Q: What does ML-PBEsol give for SiNi₂Au (#191)?
A: The rigidity modulus is 54 GPa.